Estimates for ideal, clean interfaces

Calculations on Fm-3m Au(111) on Pnma GaO2H(100) with surrogate r²SCAN+rVV10 (remark: this method failed a lab check: work of separation) yield a work of separation of 0.43 J/m².
With surrogate r²SCAN+rVV10, we obtain for SrBiO3 (10-1) [P21/c] with a CuI (110) [F-43m] overlayer a work of separation of 0.67 J/m².
Calculations on Ta2Se (001) [P4/nmm] with a HfSiS (001) [P4/nmm] overlayer with surrogate r²SCAN+rVV10 yield a work of separation of 0.59 J/m².
Calculations on Pnma GeSe(001) on Pnma CaTiO3(001) with surrogate r²SCAN+rVV10 yield a work of separation of 0.45 J/m².